| Compound | Space group | Functional | Remark | Result |
|---|---|---|---|---|
| La6Co2NiAsCl5O14 | P1 | ML-r2SCAN+rVV10 | - | shear modulus 36 GPa |
| tellurium zinc tungsten oxide glass (Zn/(Te+Zn+W) = 0.27, W/(Te+Zn+W) = 0.22) | - | ML-r2SCAN+rVV10 | a learned potential made the glass | gravimetric density 5.8 g/cm3 |